So the ML-estimated mean atomic volume of Ni3B2 is 8.72 Å³ per atom.
Key facts about CsK2(OH)3
• ML-estimated bulk modulus: 19 gigapascals